Estimated by a model fitted to DFT

Task: estimate the ML-predicted r²SCAN+rVV10 result for P63/mcm Hf5Si3(10-10) on Fm-3m Cu(100).
Answer: interface separation energy 3.72 J/m2

Task: estimate the ML-predicted r²SCAN+rVV10 result for I4/mmm TiH2(101) on R3m KNO3(11-20) (remark: this method failed a lab check: work of separation).
Answer: interface separation energy 0.87 J/m2

Q: What does ML-predicted r²SCAN+rVV10 give for Fd-3m LaRh2(100) on C2221 BaNb2O6(021) (remark: this method failed a lab check: work of separation)?
A: The interface separation energy is 1.5 J/m2.

Q: What does ML-predicted r²SCAN+rVV10 give for NiSb(10-11) (P63/mmc) on top of La(100) (Fm-3m)?
A: The interface separation energy is 3.08 J/m2.

Q: What does ML-predicted r²SCAN+rVV10 give for P63/mmc Ta4AlC3(0001) on F-43m YNiSb(100) (remark: this method failed a lab check: work of separation)?
A: The interface separation energy is 2.87 J/m2.

Q: What does ML-predicted r²SCAN+rVV10 give for Ir2Si(100) (Pnma) on top of Co2FeAl(100) (Fm-3m)?
A: The interface separation energy is 4.19 J/m2.

Q: What does ML-predicted r²SCAN+rVV10 give for PdGa(110) (P213) on top of NbAu2(10-11) (P6/mmm)?
A: The interface separation energy is 2.87 J/m2.

Q: What does ML-predicted r²SCAN+rVV10 give for IrSi(011) (Pnma) on top of AlP(100) (F-43m) (remark: this method failed a lab check: work of separation)?
A: The interface separation energy is 2.17 J/m2.